formula & space group & theory & effective mass of electrons [m_e] \\
\hline
K4AgH5 & Cm & ML-r2SCAN+rVV10 & 0.79 \\